Surrogate-model predictions

ML-r2SCAN+rVV10 gives Pm-3m BaNbO3(111) on P-3m1 CaCd2As2(0001) (remark: this method failed a lab check: work of separation) a work of separation of 1.42 J/m². ML-r2SCAN+rVV10 predicts that HfMo₂(111)/TmTl(111) has a work of separation of 3.73 J/m². ML-r2SCAN+rVV10 predicts that P21212 Pd7Se4(100) on Pnma NiSi(001) has a work of separation of 3.09 J/m². ML-r2SCAN+rVV10 predicts that K₂PtS₂(001)/K₂SnCl₆(100) has a work of separation of 0.41 J/m². ML-r2SCAN+rVV10 predicts that Gd₂BiO₂(001)/AgScSe₂(0001) (remark: this method failed a lab check: work of separation) has a work of separation of 1.87 J/m². ML-r2SCAN+rVV10 predicts that Ag(110)/Pt₂Si(112) has a work of separation of 2.55 J/m². ML-r2SCAN+rVV10 gives Im-3m Nb(111) on Fm-3m Li3Sb(111) (remark: this method failed a lab check: work of separation) a work of separation of 1.81 J/m². ML-r2SCAN+rVV10 predicts that PdGa(110)/ZnSnAs₂(110) (remark: this method failed a lab check: work of separation) has a work of separation of 1.66 J/m². ML-r2SCAN+rVV10 predicts that Zr₉S₂(001)/CsHgF₃(100) (remark: this method failed a lab check: work of separation) has a work of separation of 5.47 J/m². ML-r2SCAN+rVV10 gives HgIn(101̄4)/t-ZrO₂(101) (remark: this method failed a lab check: work of separation) a work of separation of 0.59 J/m². ML-r2SCAN+rVV10 predicts that BaAg₅(112̄1)/BaHI(001) (remark: this method failed a lab check: work of separation) has a work of separation of 0.34 J/m². ML-r2SCAN+rVV10 predicts that P63/mmc GaS(0001) on Fm-3m K2SnCl6(111) has a work of separation of 0.23 J/m². ML-r2SCAN+rVV10 gives β-Co(111)/TaO₂(101) a work of separation of 2.78 J/m². ML-r2SCAN+rVV10 predicts that Ti₃AlC(100)/Pt(111) has a work of separation of 5.14 J/m². ML-r2SCAN+rVV10 predicts that P213 PtAl(110) on P6422 TaSi2(10-10) has a work of separation of 4.16 J/m². ML-r2SCAN+rVV10 predicts that Pm-3m ScF3(110) on R3m BaTiO3(11-20) has a work of separation of 2.27 J/m². ML-r2SCAN+rVV10 predicts that K₂Te(110)/RbF(100) has a work of separation of 0.24 J/m². ML-r2SCAN+rVV10 predicts that TmIn₃(110)/La₂Hf₂O₇(110) (remark: this method failed a lab check: work of separation) has a work of separation of 0.99 J/m². ML-r2SCAN+rVV10 gives I4/m Hf5Te4(110) on R3c BiFeO3(11-20) (remark: this method failed a lab check: work of separation) a work of separation of 1.73 J/m². ML-r2SCAN+rVV10 gives Fm-3m ThN(100) on R3c BiAlO3(11-20) (remark: this method failed a lab check: work of separation) a work of separation of 3.02 J/m². ML-r2SCAN+rVV10 predicts that LiAlO₂(100) with a Li(110) overlayer (remark: this method failed a lab check: a work of adhesion's change between two substrates) has a work of separation of 0.48 J/m². ML-r2SCAN+rVV10 predicts that Y₂BiO₂(101)/rhombohedral InSe(0001) (remark: this method failed a lab check: work of separation) has a work of separation of 0.56 J/m². ML-r2SCAN+rVV10 gives MoSi₂(001)/SnSe₂(0001) (remark: this method failed a lab check: work of separation) a work of separation of 1.28 J/m². ML-r2SCAN+rVV10 predicts that YbIn(111)/ZrRu(111) has a work of separation of 3.36 J/m².